crystal	symmetry	case	theory	ionization potential [eV]
Ti2Co2BiSb	Pm, #6	(1 0 -5) face, from the bulk band edges	ML-DFT-r2SCAN	4.38